Learned estimates of DFT results for real and hypothetical materials (not simulated directly):

## orthorhombic La₃In₂ [Immm, No. 71]
ML-r2SCAN results
K_0: 43.3 GPa

## monoclinic LiZn₂BS₄ [C2/m, No. 12]
ML-r2SCAN+rVV10 results
K_0: 63 GPa

## orthorhombic Be₂MgS₃ [Cmc2₁, No. 36]
ML-r2SCAN+rVV10 results
K_0: 84 GPa

## LaMg5In7 [Imm2]
ML-r2SCAN results
K_0: 48.2 GPa

## tetragonal MnNb₂MoTe₂ [P4mm, No. 99]
ML-MS2 results
K_0: 68 GPa

## triclinic Pb₂MnO₃ [P1̄, No. 2]
ML-r2SCAN results
K_0: 31.2 GPa

## Zr6C [R-3]
ML-r2SCAN results
K_0: 105 GPa

## orthorhombic NCaGe [Pnma, No. 62]
ML-r2SCAN results
K_0: 77 GPa

## triclinic KSr₄GdYGa(BO₃)₆ [P1, No. 1]
ML-r2SCAN results
K_0: 86 GPa

## monoclinic NaEuO₂ [C2/c, No. 15]
ML-r2SCAN results
K_0: 89 GPa

## Ti2SbPd [Fm-3m]
ML-r2SCAN+rVV10 results
K_0: 137 GPa

## MnAl3ZnCo19Pt16 [Cmmm]
ML-r2SCAN results
K_0: 214 GPa